Estimates, from a fitted model

# ML-estimated band gap energy [eV]; ML-estimated mean atomic volume [Å³]; ML-estimated highest phonon frequency [cm-1]; ML-estimated Debye θ [K]
TiPt0.03Ir0.97Sb (space group F-43m), 1.89 18.85 239 300
Cs2SnCl5.84Br0.16 (space group Fm-3m), 4.49 31.1 316 130
WFe$_{2}$O$_{4}$, 1.53 11.24 729 370
BaCu$_{3}$Ti$_{4}$O$_{12}$, 1.77 10.62 743 550
rhombohedral Li$_{3}$SrV$_{0.8}$Nb$_{0.2}$N$_{3}$ (space group R$\bar{3}$), 2.31 12.32 859 500
La0.37Yb0.63AsO4 (space group I41/amd), 3.97 13.34 924 410
Y$_{0.94}$Gd$_{0.06}$TiO$_{3}$, 1.34 11.65 659 530
I$_{3}$O$_{13}$P$_{2}$Rb, 4.02 15.27 1097 270
tetragonal Rb$_{0.13}$Ag$_{0.87}$InO$_{2}$ (space group I$\bar{4}$2d), 2.51 14.65 611 280
Rh2WO6, 1.11 10.73 806 450
Rb$_{4}$Zn$_{2}$BrCl$_{9}$, 4.05 30.2 326 160
Cu2.06Zn1.02Ge0.57Sn0.041Si0.369Se4, 1.52 21.6 391 270
Y$_{0.796}$Al$_{0.0119}$Sc$_{0.1871}$Eu$_{0.005}$PO$_{4}$, 7.29 12.05 1103 570
PdSnS3, 1.57 21.4 371 220
LiIn$_{2}$CuTe$_{4}$, 1.22 30.6 319 190
KSbAs$_{2}$O$_{6}$, 3.68 16.83 849 250
Na$_{2}$CdCe$_{0.02}$Ge$_{1.98}$S$_{6}$, 2.81 24.1 443 230
Ba$_{3}$Mn$_{2}$O$_{7}$, 1.67 14.70 694 370
CsFeO$_{2}$, 3.10 18.61 708 280
FeSbClO$_{2}$, 2.07 17.18 663 260
SrAgAlSe$_{3}$, 2.47 24.9 340 230
GaP0.53Sb0.47, 1.47 23.8 359 340
MnFS, 2.74 15.90 496 350
K$_{3}$B$_{6}$Cl$_{0.25}$F$_{0.75}$O$_{10}$, 7.01 12.56 1491 500